Approximate values: calculated results with some random noise added.

The approximate HSE06 result for the (-2/-1) thermodynamic transition level below the conduction band edge of a Mg-for-B substitution adjacent to a vacancy on the B sublattice (MgB–VB) in h-BN (P6<sub>3</sub>/mmc) (remark: Mg_B–v_B(-1) has rearranged away from the named sites; Mg_B–v_B(-2) may not be converged; Mg_B–v_B can rearrange into a lower defect) is about 2.04 eV.
Result for P in place of As at the interface of In0.25Ga0.75As on GaAs(001) (1.56×10¹⁴ per cm²), approximate HSE06 level, dopant energy at the interface relative to that in bulk GaAs: about -0.07 eV.
If approximate r2SCAN (VASP, relaxed) is used for Se for Si in the film (site 9, with 5 Ti and 1 Si as neighbours) at a contact of amorphous Ti0.50Si0.50 on Si, sample 10, the resulting segregation energy E<sub>seg</sub> from the bulk is -1.7 eV.
The approximate r2SCAN functional places the E<sub>bind</sub> of the vacancy-impurity complex (attractive if > 0) for diffusion of the Re<sub>W</sub>-V<sub>W</sub> complex in W (Im-3m, bcc) (remark: The final single points moved r2SCAN's barrier by +0.27 eV, so it depends on the k-points, or on which electronic state a run finds) at about 0.21 eV.
The unrelaxed interfacial separation energy per unit area obtained with approximate r2SCAN for largely disordered BePt on amorphous ZrO2 (remark: a learned potential made the glass) is 3.20 J/m2.
Modelling Mn interstitial migration in Al<sub>2</sub>O<sub>3</sub> (C2/m, θ-phase, charge state 0, unpaired electrons: 3) with approximate r2SCAN, one finds that the migration barrier along [0 1 0] is 0.23 eV.
What does approximate PBE0 give for the binding energy E<sub>b</sub> (C<sub>B</sub><sup>•</sup> + V<sub>B</sub><sup>×</sup> → (C<sub>B</sub>–V<sub>B</sub>)<sup>•</sup>, > 0 is attractive) of a C-for-B substitution adjacent to a vacancy on the B sublattice (CB–VB) in c-BN? about 0.4 eV.
The valence band step from the substrate to the film obtained with approximate r2SCAN+rVV10 with HSE06 band edges for CdP<sub>2</sub> (010) with a CaGa<sub>4</sub>O<sub>7</sub> (100) overlayer is -3.07 eV.
Approximate r2SCAN | Cu migration by the vacancy mechanism in CdTe (F-43m, zinc-blende, on Cd's site, paired with a vacancy of Cd, charge -3) (remark: The guest and the vacancy have formal charges of one sign, so they may repel, and be kept together only by the definition) | energy of the highest-lying transition state in which the impurity atom moves | 0.53 eV
Applied to In on Si's site next to interstitial Cr in diamond cubic Si (Fd-3m), approximate HSE06 gives the binding energy E<sub>b</sub> (neutral pair from neutral constituents, > 0 is attractive) as 1.81 eV.
Estimated migration barrier within the (0 0 1) plane for Pd interstitial migration in YOF (R-3m, rhombohedral, charge state 0) (approximate HSE06): about 1.41 eV.
Applied to Mg in place of Al or Ga at the interface of AlAs on GaAs(001) (0.78×10¹⁴ per cm²), approximate r2SCAN gives the dopant energy at the interface relative to that in bulk GaAs as 0.05 eV.
What does approximate r2SCAN (VASP, relaxed) give for the segregation energy E<sub>seg</sub> from the bulk of P in a void on the film side of the a-Ti<sub>0.50</sub>Si<sub>0.50</sub>/Si interface (sample 23, site 1, coordinated by 3 Ti and 3 Si)? -1.5 eV.
For the junction between In<sub>0.0625</sub>Al<sub>0.875</sub>Ga<sub>0.0625</sub>As and In<sub>0.3125</sub>Ga<sub>0.6875</sub>As<sub>0.125</sub>P<sub>0.8125</sub>Sb<sub>0.0625</sub>, pseudomorphic on GaAs(110), approximate HSE06 + SOC gives the conduction band step from the first layer to the second layer as about 0.2 eV.
For As replacing N at the interface between In<sub>0.25</sub>Ga<sub>0.75</sub>N and the GaN(0001) substrate (0.71×10¹⁴ cm⁻²), the approximate r2SCAN band offset shift (In<sub>0.25</sub>Ga<sub>0.75</sub>N − GaN) is -0.02 eV.
The entry for P-3m1 MgBr2(0001) on Pm-3m PbTiO3(100) records the approximate r2SCAN+rVV10 with HSE06 band edges conduction band step from the substrate to the film as 1.10 eV.
Modelling a solid solution of rhenium in tungsten at a temperature of 400 K with approximate r2SCAN, one finds that the most negative segregation energy is -0.91 eV.
What does approximate r2SCAN+rVV10 give for the interface separation energy of Ga<sub>2</sub>AsP (100) [zincblende (110)] on top of Er<sub>2</sub>O<sub>2</sub>Se (01-11)? about 0.6 J/m2.
